Calculated results with some random noise added

compound & symmetry & case & functional & remark & result \\
\hline
cubic GaP & - & complex of a Te_P substitution and Te substituting for P & approximate HSE06 & - & fixed-charge binding energy for Te_P(+1) + Te_P(+1) → Te_P–Te_P(+2) -0.42 eV \\
β-Ga2O3 & - & Si on Ga's site next to Sn on Ga's site & approximate HSE06 & - & binding energy when E_F lies at the host's own trapped hole's level -0.4 eV \\
monoclinic HfO2 & - & V_Hf vacancy beside W on the Hf site & approximate HSE06 & W_Hf–v_Hf(-4) may not be converged; W_Hf–v_Hf can rearrange into a lower defect; some electrons of W_Hf(-3) may be the host's own; v_Hf(-4) may not be converged & binding energy (positive if they attract) (Fermi level at the conduction band's bottom) -1.04 eV \\
hexagonal La2O3 & P-3m1 & Al atom occupying a La site next to Hf substituting for La & approximate HSE06 & a level of Hf_La(0) may be missing & binding energy (attraction positive) for Al_La(-1) + Hf_La(0) → Al_La–Hf_La(-1) 0.52 eV \\
zinc-blende GaAs & - & Te_As-Zn_Ga pair & approximate HSE06 & - & equilibrium binding energy at the conduction band's bottom 0.47 eV \\
monoclinic ZrO2 & - & complex of Cl replacing an O atom and a V_O vacancy & approximate HSE06 & - & fixed-charge binding energy (q = -2) 0.2 eV \\
hafnon (HfSiO4) & - & F on O's site next to F on O's site & approximate HSE06 & F_O–F_O(0) has rearranged away from the named sites; the host may rearrange around F_O–F_O(0) & binding energy for all-neutral constituents 2.23 eV \\
bixbyite In2O3 & - & complex of Ga substituting for In and the O vacancy & approximate HSE06 & - & binding energy (positive if they attract) (Ga_In(0) + v_O(+2) → Ga_In–v_O(+2)) 0.55 eV \\
bulk hexagonal BN & - & nearest-neighbor pair of a vacant B site and Al replacing a B atom & approximate HSE06 & Al_B–v_B(-3) has rearranged away from the named sites; Al_B–v_B(-3) may not be converged; v_B(-3) may not be converged; v_B can rearrange into a lower defect & binding energy (positive if they attract) (Al_B(0) + v_B(-3) → Al_B–v_B(-3)) 2.32 eV \\
sapphire (Al2O3) & - & Si_Al substitutional defect in the first coordination shell of substitutional Hf on the Al site & approximate HSE06 & Hf_Al–Si_Al(-4) can rearrange into a lower defect; some electrons of Hf_Al–Si_Al(-4) may be the host's own; some electrons of Hf_Al(-2) may be the host's own; some electrons of Si_Al(-3) may be the host's own & binding energy (positive if they attract) (Fermi level at the conduction band's bottom) 2.26 eV \\
HfZrO4 & Pc & Al_Zr-Y_Zr pair, an ordered alloy & approximate HSE06 & - & energy gain upon Al_Zr(0) + Y_Zr(0) → Al_Zr–Y_Zr(0) 1.32 eV \\
wurtzite GaN & - & B substituting for Ga as a nearest neighbour of B occupying one Ga site & approximate HSE06 & - & binding energy associated with B_Ga(0) + B_Ga(0) → B_Ga–B_Ga(0) -0.02 eV \\